Estimates only: a machine-learned model predicted what each named method would give, and no value below is a calculation or measurement. Some random noise has been added.

Based on estimated r2SCAN+rVV10, the interfacial work of separation (both surfaces relaxed, impurity retained by the one that binds it more strongly) for In(101) deposited over 10.7 S atoms per square nanometre on Nb-ended aluminium diboride-type NbB2(0001) (remark: this method has passed no lab check, and failed one on pairs that react) is estimated at 0.8 J/m2.
In the case of Re-ended rhenium diboride-type ReB2(0001) covered first with 2.9e14 Cl atoms per square centimetre and then with RuAl(110) (remark: this method has passed no lab check, and failed one on pairs that react), the relaxed interfacial work of separation from estimated r2SCAN+rVV10 is about 1.9 J/m2.
Note on the Ni(001)/rutile-type RuO2(110) junction incorporating N at 0.15 monolayer coverage (remark: this method has passed no lab check, and failed one on pairs that react): work of separation (relaxed separated slabs minus the joined interface, per unit area, with the impurity on its preferred side) with estimated r2SCAN+rVV10 is 2.6 J/m2.
The estimated r2SCAN+rVV10 functional places the relaxed film-substrate work of separation for La(001) deposited over 1.44 ML of S on Hf-ended SrHfO3(101) (orthorhombic perovskite structure) (remark: this method failed a lab check: a work of adhesion's change between two substrates) at about 1.7 J/m².
If estimated r2SCAN is used for Ba(110)/calcium hexaboride-type LaB6(111) with 1.62 ML of H between film and substrate (remark: not checked against measurements), the resulting work of separation (relaxed, with the impurity staying on whichever surface gives the lower energy) is about 0.6 J/m².
For a system consisting of NiSi2(110) (fluorite structure) covered first with 0.15 ML of O and then with V(110) (remark: not checked against measurements), the estimated r2SCAN relaxed separation work (lower of the values for leaving the impurity on the film or on the substrate) is 2.7 J/m².
